Machine-learning estimates, not calculations

estimated r2SCAN+rVV10 predicts that Im-3m Nb (110) on a R-3m Ba2NF (01-12) substrate (remark: this method failed a lab check: work of separation) has a work per unit area to separate the interface into two free surfaces of 0.58 J m⁻².
estimated r2SCAN+rVV10 gives Fm-3m Al (111) on a Cmcm VB (001) substrate a work per unit area to separate the interface into two free surfaces of 3.79 J m⁻².
estimated r2SCAN+rVV10 predicts that P4/nmm LaCuOS (001) on a Pnma BaH2 (100) substrate has a work per unit area to separate the interface into two free surfaces of 1.58 J m⁻².
estimated r2SCAN+rVV10 predicts that Pm-3m KTaO3 (110) on a R-3m SrCN2 (11-20) substrate has a work per unit area to separate the interface into two free surfaces of 0.77 J m⁻².
estimated r2SCAN+rVV10 predicts that Pnma ZrGe (001) on an Ibam Ba2ZnSb2 (110) substrate (remark: this method failed a lab check: work of separation) has a work per unit area to separate the interface into two free surfaces of 0.97 J m⁻².
estimated r2SCAN+rVV10 predicts that Fd-3m YPt2(111) on Pm-3m ErMg(110) has a work per unit area to separate the interface into two free surfaces of 3.43 J m⁻².
estimated r2SCAN+rVV10 predicts that Fm-3m HoAs (100) on a P21/m Bi2In4S9 (100) substrate (remark: this method failed a lab check: work of separation) has a work per unit area to separate the interface into two free surfaces of 0.58 J m⁻².
estimated r2SCAN+rVV10 predicts that P21/m Ir4Si5 (001) on a Pnma SrH2 (100) substrate (remark: this method failed a lab check: work of separation) has a work per unit area to separate the interface into two free surfaces of 2.03 J m⁻².
estimated r2SCAN+rVV10 predicts that Fd-3m SrPd2 (100) on a Pm-3m ZrRh3 (100) substrate has a work per unit area to separate the interface into two free surfaces of 3.2 J m⁻².
estimated r2SCAN+rVV10 predicts that Fd-3m TiW (111) [bcc (111)] on a Fm-3m TiC (100) substrate has a work per unit area to separate the interface into two free surfaces of 3.28 J m⁻².
estimated r2SCAN+rVV10 gives P63/mmc BaAgP (0001) on a Pnnm RuSb2 (110) substrate a work per unit area to separate the interface into two free surfaces of 0.78 J m⁻².
estimated r2SCAN+rVV10 predicts that Cmc21 Sr2Nb2O7(010) on Pnma PrScO3(001) has a work per unit area to separate the interface into two free surfaces of 1.38 J m⁻².
estimated r2SCAN+rVV10 predicts that C2/m Nb6C5(110) on Cmcm ScSi(001) has a work per unit area to separate the interface into two free surfaces of 2.62 J m⁻².
estimated r2SCAN+rVV10 gives a CoAl (110) coating on ZrO2 (110) (polar orthorhombic hafnia structure) (remark: this method failed a lab check: a work of adhesion's change between two substrates) a reversible work per unit area to separate the interface into two free surfaces of 1.8 J m⁻².
estimated r2SCAN+rVV10 gives a RuAl (110) coating on Ti-terminated Ti2GaC (0001) (211 MAX structure) (remark: this method has passed no lab check, and failed one on pairs that react) a reversible work per unit area to separate the interface into two free surfaces of 5 J m⁻².
estimated r2SCAN+rVV10 predicts that C2/m Al2O3 (100) on an I23 Bi12GeO20 (110) substrate has a work per unit area to separate the interface into two free surfaces of 0.53 J m⁻².
estimated r2SCAN+rVV10 predicts that C2/m CuAl (001) on a Pca21 PtGeSe (010) substrate (remark: this method failed a lab check: work of separation) has a work per unit area to separate the interface into two free surfaces of 1.42 J m⁻².
estimated r2SCAN+rVV10 gives I41md NbP (101) on a P-3m1 HfS2 (0001) substrate (remark: this method failed a lab check: work of separation) a work per unit area to separate the interface into two free surfaces of 0.54 J m⁻².
estimated r2SCAN+rVV10 predicts that a Re (0001) coating on Nb-terminated Nb2AlC (0001) (211 MAX structure) (remark: this method has passed no lab check, and failed one on pairs that react) has a reversible work per unit area to separate the interface into two free surfaces of 5.5 J m⁻².
estimated r2SCAN+rVV10 gives a Pd (001) coating on KTaO3 (110) (cubic perovskite structure) (remark: this method failed a lab check: a work of adhesion's change between two substrates) a reversible work per unit area to separate the interface into two free surfaces of 1.05 J m⁻².
estimated r2SCAN+rVV10 predicts that P63/mmc Ti (0001) on a P-3m1 TiS2 (0001) substrate (remark: this method failed a lab check: work of separation) has a work per unit area to separate the interface into two free surfaces of 3.34 J m⁻².
estimated r2SCAN+rVV10 gives P63/mcm Zr5Al3C (10-10) on an Im-3m Li (110) substrate a work per unit area to separate the interface into two free surfaces of 1.74 J m⁻².
estimated r2SCAN+rVV10 predicts that Fm-3m Co2FeSi (110) on a P4/nmm SrTiN2 (001) substrate (remark: this method failed a lab check: work of separation) has a work per unit area to separate the interface into two free surfaces of 1.75 J m⁻².
estimated r2SCAN+rVV10 gives P6/mmm TiB2 (10-12) on a Pbcn W2C (101) substrate a work per unit area to separate the interface into two free surfaces of 4.92 J m⁻².
estimated r2SCAN+rVV10 predicts that I4/mmm Pt2Si (100) on a Fm-3m CsH (100) substrate (remark: this method failed a lab check: work of separation) has a work per unit area to separate the interface into two free surfaces of 0.99 J m⁻².
estimated r2SCAN+rVV10 predicts that TiAl(101) on LaScO3(001) (orthorhombic perovskite structure) (remark: this method failed a lab check: a work of adhesion's change between two substrates) has a reversible work per unit area to separate the interface into two free surfaces of 1.73 J m⁻².
estimated r2SCAN+rVV10 predicts that P4/mmm FeNi (101) on a P6/mmm TiB2 (10-11) substrate has a work per unit area to separate the interface into two free surfaces of 4.5 J m⁻².
estimated r2SCAN+rVV10 gives P63/mmc Ru(10-10) on Fm-3m GdSb(100) a work per unit area to separate the interface into two free surfaces of 3.25 J m⁻².
estimated r2SCAN+rVV10 gives Pnma TiSi (210) on a P4/nmm Ta2Se (001) substrate a work per unit area to separate the interface into two free surfaces of 0.73 J m⁻².
estimated r2SCAN+rVV10 gives a CoAl (110) coating on Ca-terminated CaZrO3 (010) (orthorhombic perovskite structure) (remark: this method failed a lab check: a work of adhesion's change between two substrates) a reversible work per unit area to separate the interface into two free surfaces of 1.01 J m⁻².
estimated r2SCAN+rVV10 predicts that P6/mmm NdGa2(0001) on C2/m Pt3Si(11-1) has a work per unit area to separate the interface into two free surfaces of 3.7 J m⁻².
estimated r2SCAN+rVV10 predicts that P63/mmc Os (0001) on a Pnma Ni3B (010) substrate has a work per unit area to separate the interface into two free surfaces of 5.35 J m⁻².